P4/mmm MnAl(001) on Fm-3m SrO(100) by ML-r2SCAN+rVV10 with HSE06 band edges (remark: this method failed a lab check) => Schottky barrier to the conduction band 1.12 eV
Al3V2Cu2PdRh4 (Cmmm, #65), interchange of one Al atom and one V atom, charge: 0 by ML-r2SCAN => energy required to interchange two atoms on nearby lattice sites 0.18 eV
amorphous Mg0.63Si0.31Al0.06O1.34 by ML-r2SCAN (remark: a learned potential made the glass) => estimated band gap (tail states included) 4.04 eV
amorphous zinc yttrium hafnium oxynitride (Zn0.55Y0.27Hf0.18O0.815N0.333) by ML-r2SCAN (remark: a learned potential made the glass) => low-frequency dielectric constant 18.0
zircon-type HoPO4, interstitial O (O_i) by ML-r2SCAN with HSE06 band edges (remark: further charges may be stable; 4f levels left out) => (-/0) level relative to the valence band maximum 3.78 eV
Ba6MoO8 (Fm-3m, #225) by ML-r2SCAN => incompressibility 79 GPa
Rh5Pd10Mg4Sb (Pm, #6), neutral missing Mg atom (v_Mg), Mg-rich chemical potentials by ML-r2SCAN => defect formation energy 2.93 eV
Ga6PbAu2F24 (P4/mmm, #123), 300 K by ML-r2SCAN => isotopically pure κ_ph 1.18 W/m-K